A machine-learned model estimated all of the following values to approximate the stated functional; they are not calculations or measurements. Some random noise has been added.

Using ML-estimated HSE06, we find that the defect-pair binding energy (all species neutral, positive for attraction) for bulk 2H-WS2 containing an extra Mo atom between lattice sites and Te on the S sublattice as nearest neighbours is about 1.6 eV.
For the neutral-pair binding energy (positive when the pair is more stable than its separate neutral parts) for an interstitial Cu atom directly beside an extra Zr atom between lattice sites in HfZrO4 (Pc), the ML-estimated HSE06 value is -0.63 eV.
The ML-estimated HSE06 prediction for the pair dissociation energy (energy needed to split the neutral pair into isolated neutral defects) of a single Na atom replacing Zr with the O monovacancy as its nearest neighbour in HfZrO4 (Pc) is 7.1 eV.
Result for one As atom in place of a host Si atom immediately neighbouring an empty Si lattice site in β-Si3N4, ML-estimated HSE06 level, pair stabilization energy (energy saved by combining two neutral defects into a neutral complex): about 4.2 eV.
For the pairing energy (isolated neutral defects minus neutral pair, positive if bound) of one N atom in place of a host O atom and a single Nb interstitial side by side in crystalline InGaZnO4, with Ga and Zn ordered in rows, ML-estimated HSE06 yields about 3.42 eV.
ML-estimated HSE06 puts the pairwise binding energy for one C atom in place of a host N atom next to the Na_i defect in Si3N4 (remark: all defects neutral) at 4.3 eV.
For the 1NN complex of As substituting for In with an extra Pt atom between lattice sites in InP (F-43m), ML-estimated HSE06 gives the association energy (energy released on pairing, with all species neutral) as 1.4 eV.
System: the 1NN complex of the Sc_i defect with the Cl interstitial in wurtzite GaN; functional: ML-estimated HSE06; defect-pair binding energy (all species neutral, positive for attraction): 3.12 eV.
The ML-estimated HSE06 pair stabilization energy (energy saved by combining two neutral defects into a neutral complex) for Pd occupying one Al site in the first coordination shell of vanadium substituting for Al in AlAs (F-43m) is about 0.8 eV.
The ML-estimated HSE06 number for the defect-pair binding energy (all species neutral, positive for attraction) of a complex of H at an interstitial site and the Cd-on-Zn substitution at nearest-neighbour separation in wurtzite ZnO is 1.2 eV.
